ML-r2SCAN+rVV10 with HSE06 band edges gives a MgV2O6(001)/BaSnO3(110) heterostructure, coincidence cell 2 a VBO (MgV2O6 relative to BaSnO3) of 0.03 eV.
ML-r2SCAN+rVV10 with HSE06 band edges predicts that a SiC2N4(100)/K3Bi(0001) heterostructure has a VBO (SiC2N4 relative to K3Bi) of -3.16 eV.
ML-r2SCAN+rVV10 with HSE06 band edges predicts that a hexagonal BN(0001)/Si(111) heterostructure, coincidence cell 3 has a VBO (BN relative to Si) of -1.81 eV.
ML-r2SCAN+rVV10 with HSE06 band edges predicts that a Xe(100)/BaSnO3(100) heterostructure, coincidence cell 2 has a VBO (Xe relative to BaSnO3) of -1.36 eV.
ML-r2SCAN+rVV10 with HSE06 band edges gives a Sb2S3(100)/tetragonal BaTiO3(110) heterostructure a VBO (Sb2S3 relative to BaTiO3) of 1.53 eV.
ML-r2SCAN+rVV10 with HSE06 band edges gives a GdScO3(110)/NaCl(100) heterostructure (remark: 4f levels left out) a VBO (GdScO3 relative to NaCl) of 1.30 eV.
ML-r2SCAN+rVV10 with HSE06 band edges predicts that a SrGd2O4(001)/CdCN2(01-12) heterostructure (remark: 4f levels left out) has a VBO (SrGd2O4 relative to CdCN2) of -0.82 eV.
ML-r2SCAN+rVV10 with HSE06 band edges predicts that an OsAl2(001)/Cu2CdSiSe4(010) heterostructure has a VBO (OsAl2 relative to Cu2CdSiSe4) of 0.51 eV.
ML-r2SCAN+rVV10 with HSE06 band edges predicts that a Li2Se(110)/CuSbS2(001) heterostructure has a VBO (Li2Se relative to CuSbS2) of -0.42 eV.
ML-r2SCAN+rVV10 with HSE06 band edges predicts that a CuAlS2(101)/InS(100) heterostructure has a VBO (CuAlS2 relative to InS) of 0.83 eV.
ML-r2SCAN+rVV10 with HSE06 band edges gives a CsPbF3(110)/Sc2Te3(001) heterostructure a VBO (CsPbF3 relative to Sc2Te3) of -1.60 eV.
ML-r2SCAN+rVV10 with HSE06 band edges predicts that a BeO(10-10)/Ta3N5(001) heterostructure has a VBO (BeO relative to Ta3N5) of -2.61 eV.
ML-r2SCAN+rVV10 with HSE06 band edges gives a Cs2TeCl6(100)/ZrS3(001) heterostructure, coincidence cell 2 a VBO (Cs2TeCl6 relative to ZrS3) of 0.82 eV.
ML-r2SCAN+rVV10 with HSE06 band edges predicts that a TiO2(100) (P42/mnm)/cubic CsPbBr3(110) heterostructure has a VBO (TiO2 relative to CsPbBr3) of -2.61 eV.
ML-r2SCAN+rVV10 with HSE06 band edges predicts that Fm-3m CeO2(111) on Pnma LaBO3(101) has a VBO (CeO2 relative to LaBO3) of -0.13 eV.
ML-r2SCAN+rVV10 with HSE06 band edges gives an Ag3PO4(110)/LiAlGe(110) heterostructure a VBO (Ag3PO4 relative to LiAlGe) of -1.80 eV.
ML-r2SCAN+rVV10 with HSE06 band edges predicts that an InP(111)B/NiPS3(001) heterostructure has a VBO (InP relative to NiPS3) of 1.81 eV.
ML-r2SCAN+rVV10 with HSE06 band edges gives a Cu3SnO4(100) (P-43m)/AlGaAs2(100) [zincblende (110)] heterostructure a VBO (Cu3SnO4 relative to AlGaAs2) of -0.53 eV.
ML-r2SCAN+rVV10 with HSE06 band edges predicts that a ZrSe2(0001)/LaBO3(101) heterostructure has a VBO (ZrSe2 relative to LaBO3) of 0.69 eV.
ML-r2SCAN+rVV10 with HSE06 band edges predicts that a Nd2O2Se(01-11)/hexagonal CdS(11-20) heterostructure (remark: 4f levels left out) has a VBO (Nd2O2Se relative to CdS) of 0.59 eV.
ML-r2SCAN+rVV10 with HSE06 band edges predicts that a GaAs(100)/Rh2O3(100) heterostructure has a VBO (GaAs relative to Rh2O3) of 0.95 eV.
ML-r2SCAN+rVV10 with HSE06 band edges gives a BaCl2(001)/RbAu(110) heterostructure a VBO (BaCl2 relative to RbAu) of -3.85 eV.
ML-r2SCAN+rVV10 with HSE06 band edges gives a hexagonal GaN(10-10)/GaAs(110) heterostructure a VBO (GaN relative to GaAs) of -1.61 eV.
ML-r2SCAN+rVV10 with HSE06 band edges predicts that a Si2N2O(110)/CuGaS2(103) heterostructure has a VBO (Si2N2O relative to CuGaS2) of -1.59 eV.